Estimates, from a fitted model

Columns: ML-estimated work function [eV]; ML-estimated enthalpy of formation from the elements [eV per atom]; ML-estimated Debye temperature θ_D [K]; ML-estimated polycrystalline shear modulus [GPa]
Ba6Ga2SiSe11 | 4.24 -1.7 200 19
Zr0.81Ta0.19C0.97 | 3.82 -1.0 660 190
bismuth monochloride | 4.94 -0.64 120 7.6
cobalt digermanide | 4.76 -0.14 400 68
Dy0.3Ho0.7 | 3.14 -0.08 180 25
CdAsSe3 (C2/m) | 5.34 -0.31 180 16
Pt3Rh | 5.61 0.01 280 80
ordered Ba0.5Ca0.5AlGeN3 | 4.27 -1.1 550 80
Ta0.75Nb0.25C0.94 (Fm-3m, no. 225) | 4.04 -0.74 620 210
TlBi0.21Sb0.79Te2 | 4.77 -0.23 160 19
BaTiZn3N4 | 3.88 -0.75 420 61
ZrS0.9Se1.1 | 5.29 -1.6 240 25
Ba0.3Sr0.7TiO3 | 4.31 -3.5 480 90
As0.07P0.93 | 4.66 -0.03 310 21
CdTe4H4C4N6 | 4.99 0.16 180 7.9
Ta2GeO4 | 4.04 -2.4 370 76